These calculated values have been blurred a little, so none is exact.

Approximate PBE0 transition level above valence band (+1/0) for a nearest-neighbor Ta_Hf–Zr_Hf pair in ferroelectric orthorhombic hafnium oxide: 5.22 eV.
Result for a nearest-neighbor Si_Ge–Y_Ge pair in α-quartz germanium dioxide (remark: Si_Ge–Y_Ge can rearrange into a lower defect; the host may rearrange around Si_Ge–Y_Ge(+1)), approximate HSE06 hybrid DFT level, transition level above valence band (+1/0): about 0.75 eV.
Estimated transition level above valence band (+2/+1) for a nearest-neighbor Ti_Hf–Li_i pair in m-hafnium oxide (approximate PBE0): about 1.1 eV.
When a nearest-neighbor C_O–F_O pair in sapphire (alumina) is treated with approximate r2SCAN meta-GGA, the transition level above valence band (+1/0) is about 2.05 eV.
Approximate r2SCAN meta-GGA predicts the transition level above valence band (0/-1) for a nearest-neighbor Mg_Ga–V_P pair in gallium phosphide (GaP) to be 0.7 eV.
System: Mg on Ga's site next to a vacancy of As in zinc-blende GaAs (F-43m); functional: approximate HSE06 hybrid DFT; transition level above valence band (+2/0): 0.03 eV.
For a nearest-neighbor Sn_In–F_i pair in bixbyite indium oxide (remark: Sn_In–F_i(+1) is lower with its parts further apart), the transition level above valence band (+1/0) at the approximate r2SCAN meta-GGA level of theory is -0.40 eV.
Approximate r2SCAN meta-GGA | a nearest-neighbor F_N–P_N pair in gallium nitride (GaN) | transition level above valence band (+2/0) | 2.0 eV
The approximate HSE06 hybrid DFT number for the transition level above valence band (0/-1) of a nearest-neighbor N_O–Zr_Al pair in alpha-alumina (R-3c) is 6.58 eV.
With approximate HSE06 hybrid DFT, the transition level above valence band (-3/-8) for a nearest-neighbor Al_Hf–Ti_Hf pair in ferroelectric orthorhombic hafnium oxide (remark: Al_Hf–Ti_Hf(-8) may not be converged; some electrons of Al_Hf–Ti_Hf(-8) may be the host's own) is about 5.87 eV.
The approximate HSE06 hybrid DFT prediction for the transition level above valence band (-2/-3) of W on Hf's site next to interstitial O in monoclinic HfO2 (P21/c) (remark: W_Hf–O_i(-2) is lower with its parts further apart; the host may rearrange around W_Hf–O_i(-3)) is 4.54 eV.
For the transition level above valence band (-1/-2) of a nearest-neighbor Ca_Hf–Sr_Hf pair in m-hafnium oxide (remark: the host may rearrange around Ca_Hf–Sr_Hf(-1); the host may rearrange around Ca_Hf–Sr_Hf(-2)), approximate HSE06 hybrid DFT yields 0.83 eV.
